Machine-learning estimates for materials that may not exist.

We ran ML-r²SCAN on Li₄Mg₅Si₂Pd₅ (No. 63) and found that its modulus of elasticity in shear is 36.2 GPa.
When Te(10-10) (P3₁21) grown on KHgF₃(100) (Pm-3m) is calculated with ML-r2SCAN+rVV10 with HSE06 band edges, the barrier height for holes going from Te to KHgF₃ is 1.33 eV.